crystal & space group & system & functional & remark & result \\
\hline
lanthanum zirconium magnesium silicide LaZrMgSi & F-43m & - & ML-r2SCAN meta-GGA & - & bulk elastic modulus 70 GPa \\
Cd2Po3O8 & C2/c & - & ML-r2SCAN meta-GGA & - & valence-band hole effective mass 4.3 m₀ \\
film of Nb(110) on CdF2(111) & - & - & ML-r2SCAN+rVV10 & this method failed a lab check & ideal work of separation (W_sep) 1.74 J m⁻² \\
CaZrO3/PbTiO3, strained to K0.5Na0.5NbO3 (001) & - & - & an ML model of a dielectric-dependent hybrid with spin–orbit coupling & this method failed a lab check & valence band lineup (first layer measured from the second layer) -1.58 eV \\
iron nickel boride Fe3Ni20B4 & I4/mmm & - & ML-r2SCAN meta-GGA & - & G-modulus 94 GPa \\
C10H8MnN6O4Se2 & P-1 & - & ML-r2SCAN+rVV10 & - & valence-band hole effective mass 10.9 m₀ \\
film of Ta2AlC on ZnO(000-1) & - & - & ML-r2SCAN with HSE06 band edges & this method failed a lab check & electron barrier height 0.06 eV \\
Li2Mn2H3Pd6 & P4/mmm & - & ML-r2SCAN meta-GGA & - & plasma frequency ωp 3.97 eV \\
ZnS0.3125Se0.5625Te0.125/ZnS0.25Se0.75 on Si(001) & - & - & ML-HSE06 with spin–orbit coupling & this method failed a lab check & valence band lineup (first layer measured from the second layer) 0.29 eV \\
Cu2CdSiTe2Se2 & Fmm2 & In on the Cd site & ML-HSE06 hybrid DFT & further charges may be stable & (−/0) defect level above the top of the valence band 1.09 eV \\
CoSn10Ru intermetallic & I-4 & - & ML-r2SCAN meta-GGA & - & estimated Eg 0.00 eV \\
P6222 NbSi2(0001) on P21/m MoTe2(001), fit 2 & - & - & ML-r2SCAN+rVV10 & this method failed a lab check & separation work 1.03 J m⁻² \\
Cu2CoSiS4 & Pmn21 & - & ML-r2SCAN and HSE06 & - & high-frequency dielectric constant ε∞ 6.80 \\
Zn0.3125Cd0.6875S0.6875Te0.3125/In0.75Al0.25P on In0.125Ga0.875As(110) & - & - & ML-HSE06 with spin–orbit coupling & this method failed a lab check & valence band lineup (first layer measured from the second layer) 0.09 eV \\
P4/mmm NbIr(110) on P6222 CrSi2(10-10) & - & - & ML-r2SCAN+rVV10 & this method failed a lab check & separation work 4.78 J m⁻² \\
La5Y6Mg6Zn9 intermetallic & Pmma & - & ML-r2SCAN meta-GGA & - & G-modulus 27.5 GPa \\
CaCd2InSnBi6 & Cm & - & ML-r2SCAN+rVV10 & - & ΔEf -0.11 eV/atom \\
YNiZnSi2 & P-6m2 & - & ML-r2SCAN meta-GGA & - & G-modulus 72 GPa \\
amorphous 42.3Al2O3–20.3B2O3–37.4GeO2 (mol%) & - & - & ML-r2SCAN with HSE06's shift & a learned potential made the glass; this method failed a lab check & estimated Tauc-plot optical bandgap 5.09 eV \\
film of Nb6C5 on Ge(110) & - & - & ML-r2SCAN meta-GGA & - & γ_int 1.10 J m⁻² \\
amorphous Co41Hf28Nb16B15 & - & - & ML-r2SCAN meta-GGA & a learned potential made the glass & formation energy -0.15 eV/atom \\
amorphous 37.4Nb2O5–47.3WO3–15.3La2O3 (mol%) & - & - & ML-r2SCAN with HSE06's shift & a learned potential made the glass; this method failed a lab check & estimated Tauc-plot optical bandgap 4.23 eV \\
magnesium cadmium oxide Mg5CdO6 & C2/m & - & ML-r2SCAN+U+rVV10 & - & bulk elastic modulus 166 GPa \\
magnesium tin telluride MgSn4Te5 & R-3m & - & ML-HSE06 hybrid DFT & - & estimated Eg 0.17 eV \\